compound	symmetry	case	theory	remark	result
two-layer PdAsTe slab	-	-	ML-r2SCAN+rVV10	this method failed a lab check	reversible work of separation per unit interface area 0.534 J/m^2
tetragonal double perovskite Sr₂GaSbO₆	-	Sb_{Ga} defect	ML-HSE	further charges may be stable	trap level Et − Ev (0/-) 3.65 eV
(011)-oriented AgPdNbO₄ surface	#74	-	ML-BEEF-vdW, on RPBE's structures	-	energy of adsorption Ead of hydrogen at the BEEF-vdW level -0.60 eV
In₀.₁₈₇₅Ga₀.₈₁₂₅As₀.₂₅Sb₀.₇₅/InₓAl₁₋ₓSb (x = 0.5) heterojunction, (001) orientation, at the in-plane lattice constant of InP	-	-	ML-HSE06 + SOC	this method failed a lab check	band offset CBM(second layer) − CBM(first layer) 0.27 eV